At the ML-r²SCAN+rVV10 level, CaAl2GeBr9Cl (C2/m) shows an E_f of -1.4 eV per atom.
According to ML-r2SCAN, LuB2 on 3C-SiC(110) has an interfacial energy σ of 2.6 J m⁻².
According to ML-r²SCAN+D4, Ba10B5As4N6Cl5 (I4132) has an E_f of -1.7 eV per atom.
At the ML-r²SCAN+rVV10 with HSE06 band edges level, Au(001) deposited on Bi2O3(−101) (bismite structure) shows an electron injection barrier of 1.9 eV.